Surrogate-model predictions

monoclinic hafnium(IV) oxide (P2₁/c), Ni(Hf)–Lu(Hf) pair
functional: estimated HSE06
E_bind (isolated defects minus complex) for Lu(Hf)⁻¹ + Ni(Hf)⁻² ⇌ (Lu(Hf)–Ni(Hf))⁻³: -0.27 eV